CaV$_2$As$_2$ [I4/mmm, No. 139]
functional: ML-r²SCAN
spectral extent of optical hyperbolicity: 0.000 eV